Estimates from a network trained on simulations for materials that may not exist (not calculations):

We ran ML-r2SCAN on YPSe₃ (P-1, #2) and found that its estimated least direct gap slope with log volume is 1.67 eV.